According to ML-r2SCAN+rVV10, a neutral In vacancy in In3Te2S (I4/mmm) (In-rich) has a defect formation energy of 0.04 eV.

At the ML-r2SCAN+rVV10 level, the neutral sodium vacancy in SrNaP (P-3m1) (Na-rich regime) shows a defect formation energy of 1.65 eV.

According to ML-r2SCAN meta-GGA, the neutral silver vacancy in AgBaP (P63/mmc) (Ag-rich regime) has a defect formation energy of 0.32 eV.

At the ML-r2SCAN+rVV10 level, the neutral tellurium vacancy in In2Te7Pd2Pt2 (P-6m2) (Te-rich regime) shows a defect formation energy of 1.50 eV.